| Crystal | Symmetry | Case | Functional | Result |
|---|---|---|---|---|
| rhombohedral Na3LiFe4O12 | R3, no. 146 | at 300 K | ML-DFT (r2SCAN) | lattice thermal conductivity (c) 3.23 W/(m K) |
| tetragonal CaSO4 | I41/a, no. 88 | at 300 K | ML-DFT (r2SCAN) | lattice thermal diffusivity 1.85 mm²/s |
| NiGe2SiO7 | P21 | - | ML-r²SCAN+U | mean phonon frequency 456 cm-1 |
| orthorhombic Co7Rh2In2 | Immm, no. 71 | - | ML-DFT (r2SCAN) | least unscreened plasma energy over polarisations 4.27 eV |
| monoclinic MnPd2Cu3 | C2/c, no. 15 | - | ML-DFT (r2SCAN) | interband ε2 (1 eV) 29.2 |
| CrPd3Si4 | I4/mmm | - | ML-DFT (r2SCAN) | sunlight absorbed by an opaque piece 44.6 % |
| rhombohedral BiMgRh2O6 | R3, no. 146 | - | ML-DFT (r2SCAN) | elastic constant (C13) 121 GPa |
| orthorhombic Hf2VMoP4 | Imma, no. 74 | - | ML-DFT (r2SCAN) | absorption of a small sphere in water (400 to 700 nm) 13.9 μm²/μm³ |
| orthorhombic LiO3 | Imm2, no. 44 | - | ML-r²SCAN and HSE06 | largest longitudinal d 7.1 pC/N |
| tetragonal Ta4V3Pd | P4/mmm, no. 123 | - | ML-DFT (r2SCAN) | interband ε2 (2 eV) 21.9 |
| rhombohedral K2Sr2TeS2 | R-3m, no. 166 | at 300 K | ML-r²SCAN+rVV10 | lattice thermal conductivity in 100 nm grains 2.02 W/(m K) |
| Sr6SeO5 | C2/m | - | ML-GW (G0W0@r²SCAN) | predicted band gap with spin-orbit coupling 4.92 eV |
| monoclinic Sn4IrSe | C2/m, no. 12 | - | ML-r²SCAN+rVV10 | cohesive energy with spin-orbit coupling 3.93 eV/atom |
| tetragonal MnFeCu4Ga2 | P4/mmm, no. 123 | - | ML-DFT (r2SCAN) | spin polarisation at Fermi level -13 % |
| BiMg2Cu2 | C2/m | - | ML-DFT (r2SCAN) | volume 19.4 Å³ per atom |
| orthorhombic MoBPdEu | Pmmm, no. 47 | - | ML-DFT (r2SCAN) | unscreened plasma energy of free electrons 2.81 eV |
| tetragonal Mn4Fe3Al | P4mm, no. 99 | - | ML-DFT (r2SCAN) | resistivity times mean free path along worst axis 47.6 ×10⁻¹⁶ Ω m² |
| monoclinic Ac2NI3 | C2/m, no. 12 | at 300 K | ML-DFT (r2SCAN) | frequency below which heat is carried (90%) 106 cm-1 |
| orthorhombic Nb2Ru3Ni | Cmmm, no. 65 | - | ML-DFT (r2SCAN) | absorption of a small sphere in water (400 to 700 nm) 6.69 μm²/μm³ |
| monoclinic Ca2O(CrO4) | C2/m, no. 12 | (010) face, from the bulk band edges | ML-hybrid DFT (HSE06) | electron affinity 4.15 eV |
| orthorhombic Ba2MgZrSe5 | Cmc21, no. 36 | - | ML-r²SCAN+rVV10 shifted to the HSE06 gap | onset of direct absorption at 1 per μm 1.83 eV |
| tetragonal Ti3Ag2Cu | P4/mmm, no. 123 | - | ML-DFT (r2SCAN) | interband ε2 (2 eV) 14.8 |
| tetragonal CsRb3C4O4 | I4/mmm, no. 139 | - | ML-r²SCAN shifted to the HSE06 gap | onset of direct absorption at 1 per μm 4.77 eV |
| NbV3B4Ir2 | P1 | - | ML-DFT (r2SCAN) | hydrostatic bulk modulus 287 GPa |
| orthorhombic CsY2AgS4 | Fmm2, no. 42 | - | ML-r²SCAN shifted to the HSE06 gap | refractive index at 589 nm (along c) 2.45 |
| rhombohedral BeAlTiO3(BO3) | R3, no. 146 | - | ML-r²SCAN+U | predicted least direct gap 3.70 eV |
| tetragonal CdZnO2 | P-4m2, no. 115 | - | ML-r²SCAN shifted to the HSE06 gap | refractive index at 589 nm (along c) 2.33 |
| monoclinic FrK2Ag3N2 | Cc, no. 9 | - | ML-r²SCAN with spin–orbit coupling | valence spin splitting coefficient α 0.1094 eV Å |
| triclinic SH7C2O5 | P-1, no. 2 | - | ML-r²SCAN+rVV10 | elastic constant (C33) 38 GPa |
| rhombohedral Sn3Se4 | R-3m, no. 166 | - | ML-r²SCAN+rVV10 | bulk over shear modulus 2.81 |
| Sc2TeO6 | P42/mnm | - | ML-DFT (r2SCAN) | hole density of states mass 1.73 m_e |
| monoclinic Sr8PtGe2O14 | C2, no. 5 | - | ML-DFT (r2SCAN) | hole Frohlich coupling 8.9 |